ML estimates for real and hypothetical materials

ML-r2SCAN+U and HSE06 run on Al2Mg3MnO8 in C2/m finished: static k value = 9
ML-DFT (r2SCAN) run on Bi3Ge3LaS9Se3 in Cc finished: high-frequency dielectric constant ε_∞ (r2SCAN) = 8.0